These calculated values have been blurred a little, so none is exact

Formula	Symmetry	System	Theory	Ε(+3/+2) − E_V [eV]
4H-SiC	P63mc	Cl_C-V_C pair	approximate HSE06	0.81